# Learned estimates of DFT results for materials that may not exist (not first-principles results)

With ML-r2SCAN meta-GGA, we obtain for the (01-12) surface of Sr3Zn2 [R-3] a work function φ of 2.63 eV.